compound	symmetry	functional	strongest infrared line [cm-1]
actinium oxyiodide (AcOI)	P4/nmm, no. 129	ML-r²SCAN	288
Ag2InBS4	I-4, no. 82	ML-r²SCAN	577
KSeO2F	P21/m	ML-r²SCAN	791
La8Lu2MnFe8O29	Pm, no. 6	ML-r2SCAN+U and HSE06	259
TaRuAs	F-43m	ML-r²SCAN	237
Zn4P2O9	P-3c1	ML-r²SCAN	910
MnV2(PO4)2	C2/c, no. 15	ML-r2SCAN+U and HSE06	960
FrKP2H2Pd3O10	Cc, no. 9	ML-r2SCAN+U and HSE06	2473
potassium phosphide (K3P)	P63/mmc, no. 194	ML-r²SCAN	138
Na2LiInP2	Cmce	ML-r²SCAN	277
AgPS4	C2/c	ML-r2SCAN+rVV10 and r2SCAN	552
Sc2Te2Se	R-3m, no. 166	ML-r2SCAN+rVV10 and r2SCAN	196
yttrium thiophosphate (YPS4)	I41/acd, no. 142	ML-r2SCAN+rVV10 and r2SCAN	574
Sr2TaN3	C2/c	ML-r²SCAN	720
Rb4InHgI6Cl	P21, no. 4	ML-r2SCAN+rVV10 and r2SCAN	123
BaLaBiCrO6	P1	ML-r2SCAN+U and HSE06	321
Y4Zr3O12	P-1	ML-r2SCAN and HSE06	350
Sn(PBr6)Br	P1, no. 1	ML-r2SCAN+rVV10 and r2SCAN	425
Fe2O(AsO4)	C2/m, no. 12	ML-r2SCAN+U and HSE06	727
Cu2As2O7	C2/c	ML-r2SCAN and HSE06	783
SrLa2O4	Fd-3m, no. 227	ML-r²SCAN	212
MnInGaSeS3	P1, no. 1	ML-r²SCAN	293
CuMg2AlS4	I-42m	ML-r²SCAN	413
La5V2O12	C2/m, no. 12	ML-r2SCAN and HSE06	278
NaBaBO3	P21/c, no. 14	ML-r²SCAN	1265
CuOsF6	P-1, no. 2	ML-PBEsol+U	554
YGaCrF6	C2, no. 5	ML-r2SCAN+U and HSE06	409
Ti3Ge9MoSe5S21	C2/c	ML-r2SCAN+rVV10 and r2SCAN	314
PdGeF6	R-3, no. 148	ML-r2SCAN and HSE06	544
cesium fluoride (CsF)	Pm-3m, no. 221	ML-r²SCAN	119
LiZnInSe3	Cm, no. 8	ML-r2SCAN+rVV10 and r2SCAN	321
C4H6N4O	P-1, no. 2	ML-r²SCAN	2857